Estimated by a model fitted to DFT

Calculations on Mg on Si's site next to a vacancy of Si in HfSiO4 (I41/amd) with estimated HSE06 yield a binding energy (positive if they attract) (between neutral defects) of 1.88 eV.
With estimated HSE06, we obtain for arsenic interstitial migration in cuprite cuprous oxide (charge state -1) a migration barrier of 0.73 eV.